Learned estimates of DFT results for materials that may not exist (not first-principles results):

Q: What does ML-r2SCAN give for a neutral Cu-site vacancy in AuCuN₂ (I4̄2d, #122) (at the Cu-rich extreme)?
A: The formation energy is 0.69 eV.

Q: What does ML-r2SCAN give for Ni₃Sc deposited on a-SiO₂ (remark: a learned potential made the glass; this method failed a lab check)?
A: The effective work function is 3.88 eV.